Values estimated by a neural network (not simulated directly).

Crystal; Symmetry; Functional; Remark; Result
Mg(0001)/trigonal SiO₂(101̄0) junction; -; ML-r²SCAN+rVV10; this method failed a lab check; ideal work of separation (W_sep) 2.29 J/m²
Re2AlSi2; I4/mmm; ML-r²SCAN; -; ωp 4.99 eV